Surrogate-model predictions

ML-r2SCAN+rVV10 predicts that a Pt$_{3}$Sn (111) coating on wurtzite-type GaN (11$\bar{2}$0) (remark: this method failed its lab check) has a reversible work per unit area to separate the interface into two free surfaces of 2.1 J/m².
ML-r2SCAN+rVV10 predicts that the tetragonal SrAu$_{2}$O$_{4}$ (110)/tetragonal CuAlSe$_{2}$ (110) interface has a work per unit area to separate the interface into two free surfaces of 1.73 J/m².
ML-r2SCAN+rVV10 predicts that the orthorhombic Y$_{3}$TaO$_{7}$ (100)/pyrochlore-type La$_{2}$Zr$_{2}$O$_{7}$ (110) interface has a work per unit area to separate the interface into two free surfaces of 2.49 J/m².
ML-r2SCAN+rVV10 predicts that the hexagonal YB$_{2}$ (10$\bar{1}$1)/L12 Ni$_{3}$Si (100) interface has a work per unit area to separate the interface into two free surfaces of 4.15 J/m².
ML-r2SCAN+rVV10 gives the rhombohedral TlErS$_{2}$ (0001)/rhombohedral RbLuO$_{2}$ (0001) interface a work per unit area to separate the interface into two free surfaces of 0.47 J/m².
ML-r2SCAN+rVV10 predicts that Cmce Bi2TeO6(010) on P63mc ZnO(11-20) has a work per unit area to separate the interface into two free surfaces of 2.22 J/m².
ML-r2SCAN+rVV10 gives the tetragonal TaRu (101)/tetragonal SrMoO$_{4}$ (101) interface (remark: this method failed a lab check: work of separation) a work per unit area to separate the interface into two free surfaces of 1.07 J/m².
ML-r2SCAN+rVV10 predicts that I41/amd Mo2N(001) on R-3m CuAlO2(11-20) (remark: this method failed a lab check: work of separation) has a work per unit area to separate the interface into two free surfaces of 1.78 J/m².
ML-r2SCAN+rVV10 predicts that CuPd(110) on CaO(110) (rock salt structure) (remark: this method failed a lab check: a work of adhesion's change between two substrates) has a reversible work per unit area to separate the interface into two free surfaces of 1.67 J/m².
ML-r2SCAN+rVV10 predicts that the rhombohedral CaCO$_{3}$ (0001)/Nowotny–Juza LiZnN (110) interface has a work per unit area to separate the interface into two free surfaces of 0.76 J/m².
ML-r2SCAN+rVV10 predicts that Fddd TiSi2(111) on Cmcm CaAg(111) has a work per unit area to separate the interface into two free surfaces of 1.75 J/m².
ML-r2SCAN+rVV10 predicts that the cubic FeRh (110)/monoclinic MoO$_{2}$ (10$\bar{1}$) interface has a work per unit area to separate the interface into two free surfaces of 2.01 J/m².